| Formula | Symmetry | System | Method | Ionization potential (IP) [eV] |
|---|---|---|---|---|
| monoclinic BiMoO<sub>4</sub>F(001) surface | C2/m | from the bulk band edges | ML-HSE06 | 8.86 |
| tetragonal Zn<sub>2</sub>SnON<sub>2</sub>(001) surface | I-4m2 | from the bulk band edges | ML-HSE06 | 5.81 |
| tetragonal Sr<sub>2</sub>TeF<sub>2</sub>(301) surface | I4/mmm | from the bulk band edges | ML-r2SCAN+rVV10 | 3.93 |
| orthorhombic zirconium vanadium oxide (Zr<sub>15</sub>VO<sub>32</sub>) | Imm2 | (112) slab, from the bulk band edges | ML-HSE06 | 6.79 |
| triclinic KNaCuGe<sub>4</sub>O<sub>10</sub>(001) surface | P-1 | from the bulk band edges | ML-r2SCAN | 6.02 |
| orthorhombic C<sub>2</sub>HCuN<sub>4</sub>O<sub>2</sub>(011) surface | P2<sub>1</sub>2<sub>1</sub>2<sub>1</sub> | from the bulk band edges | ML-r2SCAN | 5.76 |
| monoclinic sodium aluminum sulfide (Na<sub>3</sub>AlS<sub>3</sub>) | P2<sub>1</sub>/c | (100) slab, from the bulk band edges | ML-HSE06 | 5.44 |
| triclinic Cr<sub>3</sub>Fe<sub>3</sub>Si<sub>3</sub>W<sub>3</sub>O<sub>22</sub>(001) surface | P-1 | from the bulk band edges | ML-r2SCAN+U | 5.38 |
| orthorhombic calcium molybdenum oxide (Ca<sub>2</sub>MoO<sub>3</sub>) | Immm | (001) slab, from the bulk band edges | ML-HSE06 | 2.44 |
| orthorhombic barium scandium silver selenide (BaScAgSe<sub>3</sub>) | Cmcm | (011) slab, from the bulk band edges | ML-r2SCAN+rVV10 | 5.21 |
| cubic yttrium magnesium sulfide (Y<sub>2</sub>MgS<sub>4</sub>) | Fd-3m | (111) slab, from the bulk band edges | ML-r2SCAN+rVV10 | 5.22 |
| tetragonal NiBTe<sub>2</sub>(110) surface | I-42d | from the bulk band edges | ML-r2SCAN | 4.77 |